Machine-learning estimates, not calculations

- TcP₃ (100)/BaCu₂S₂ (100) interface: ML-r2SCAN+rVV10 work of separation W_sep 1.41 J/m2
- TaB (010)/hexagonal MoS₂ (0001) interface: ML-r2SCAN+rVV10 (remark: this method failed a lab check: work of separation) work of separation W_sep 1.92 J/m2
- Pnma TiSi(001) on Pnma PdSi(111): ML-r2SCAN+rVV10 work of separation W_sep 2.81 J/m2
- TiN (100)/ThCl₄ (001) interface: ML-r2SCAN+rVV10 (remark: this method failed a lab check: work of separation) work of separation W_sep 0.66 J/m2
- Th (111)/CdTe (110) interface: ML-r2SCAN+rVV10 (remark: this method failed a lab check: work of separation) work of separation W_sep 1.52 J/m2
- NiAs (101̄0)/ScAlN₂ (110) [wurtzite (10-10)] interface: ML-r2SCAN+rVV10 (remark: this method failed a lab check: work of separation) work of separation W_sep 1.27 J/m2
- YNi₂ (111)/TaB₂ (101̄1) interface: ML-r2SCAN+rVV10 work of separation W_sep 3.31 J/m2
- InVO₄ (010)/InGaZnO₄ (112̄0) interface: ML-r2SCAN+rVV10 work of separation W_sep 0.7 J/m2
- P-3m1 Zr5Te6(10-10) on Pnma PtSi(011): ML-r2SCAN+rVV10 work of separation W_sep 1.41 J/m2
- Y₂C (101̄4)/GaP (110) interface: ML-r2SCAN+rVV10 (remark: this method failed a lab check: work of separation) work of separation W_sep 1.67 J/m2
- Hf₃Si₂ (110)/Ti₃Se₄ (101̄0) interface: ML-r2SCAN+rVV10 work of separation W_sep 2.91 J/m2
- CuPd (110)/SnO₂ (100) (rutile type) interface: ML-r2SCAN+rVV10 (remark: this method failed a lab check: a work of adhesion's change between two substrates) work of separation W_sep 1.29 J/m2
- I4/mmm In(101) on Cmcm DyCl3(021): ML-r2SCAN+rVV10 (remark: this method failed a lab check: work of separation) work of separation W_sep 0.38 J/m2
- CaF₂ (110)/DyNiSb (110) interface: ML-r2SCAN+rVV10 work of separation W_sep 0.83 J/m2
- P-3m1 CaMg2N2(0001) on I41/amd YPO4(100): ML-r2SCAN+rVV10 work of separation W_sep 1.03 J/m2
- C2/c ZnSiO3(100) on P63/mmc K3Bi(0001): ML-r2SCAN+rVV10 work of separation W_sep 1.49 J/m2
- P6/mmm ZrB2(10-11) on Pm-3m VIr3(111): ML-r2SCAN+rVV10 work of separation W_sep 4.79 J/m2
- P63/mmc NiSb(10-10) on Fd-3m YIr2(110): ML-r2SCAN+rVV10 work of separation W_sep 2.83 J/m2
- ThOS (001)/TbN (100) interface: ML-r2SCAN+rVV10 work of separation W_sep 0.59 J/m2
- Be (0001)/Nb₂C (0001) (anti-CdI2 type) interface: ML-r2SCAN+rVV10 (remark: this method has passed no lab check, and failed one on pairs that react) work of separation W_sep 4.5 J/m2
- Pa-3 PtP2(110) on Pnma CaSnO3(001): ML-r2SCAN+rVV10 work of separation W_sep 1.69 J/m2
- Ag (100)/AlP (110) interface: ML-r2SCAN+rVV10 (remark: this method failed a lab check: work of separation) work of separation W_sep 1.21 J/m2
- tetragonal HfO₂ (001)/NaTmS₂ (101̄4) interface: ML-r2SCAN+rVV10 work of separation W_sep 0.75 J/m2
- P-3m1 SrMg2Bi2(10-11) on Fm-3m Li3Sb(100): ML-r2SCAN+rVV10 work of separation W_sep 0.93 J/m2